ML-r2SCAN+rVV10 gives bilayer P2AsPt2 (remark: this method failed a lab check) a work of separation of 0.49 J/m².